{"compound": "amorphous Si88Zr12 oxynitride with 19% N", "method": "ML-r2SCAN+rVV10", "remark": "a learned potential made the glass", "density [g/cc]": 2.74}